Ca<sub>3</sub>TeSe<sub>2</sub>(021) surface (Pmmn), from the bulk band edges
functional: ML-DFT-HSE06
VBM depth below vacuum: 4.89 eV

Be<sub>4</sub>Zn<sub>2</sub>Se<sub>2</sub>S<sub>3</sub>O (Cmc2<sub>1</sub>)
functional: ML-DFT-HSE06
predicted E<sub>gap</sub>: 4.07 eV

Fm-3m NaCl(110) on Fm-3m SrO(100)
functional: ML-r²SCAN+rVV10 with HSE06 band edges
hole barrier from NaCl into SrO: -2.00 eV

Hf<sub>7</sub>N<sub>8</sub> (P-1)
functional: ML-DFT-r2SCAN
ΔH<sub>f</sub>: -1.91 eV per atom

Y6GaP2Te3 (C2/m)
functional: ML-DFT-r2SCAN
shear modulus G: 45.3 GPa

RaSi7N10 (Pc), Si on N's site
functional: ML-r²SCAN with HSE06 band edges
remark: further charges may be stable
acceptor ionization energy (0/-): 3.07 eV

Ti<sub>2</sub>Fe<sub>2</sub>Te<sub>2</sub>S<sub>3</sub> (P-4m2)
functional: ML-r²SCAN+rVV10
ΔH<sub>f</sub>: -0.88 eV per atom

a-Te-Sn-Se-Ge (19 at.% Sn, 15 at.% Se and 14 at.% Ge, balance Te)
functional: ML-r²SCAN+rVV10
remark: a learned potential made the glass
formation energy per atom: -0.07 eV per atom